The following values are all machine-learning estimates of the named functional's results, rather than calculations or measurements. Some random noise has been added.

Applied to one Au atom in place of a host Ge atom adjacent to interstitial Ta in SiGe (F-43m), surrogate HSE06 gives the binding energy (cost of moving the two defects far apart, all species neutral) as 1.8 eV.
When Cr at an interstitial site added to a dopant-vacancy complex of composition Bi2V in silicon is treated with surrogate HSE06, the trapping energy (energy released when the neutral cluster binds one more neutral interstitial) is 1.9 eV.
Note that the surrogate r2SCAN separation energy per unit area (after relaxation, impurity kept on the side that minimizes the energy) for Pb(111) bonded to B-ended VB2(0001) (aluminium diboride structure) with an amount of N equivalent to 1.43 ML in between (remark: not checked against measurements) is 0.2 J/m².
Checked the surrogate HSE06 defect-defect binding energy for the Ag_i defect next to In on a host lattice site in germanium (remark: all defects neutral) and got 1.3 eV.
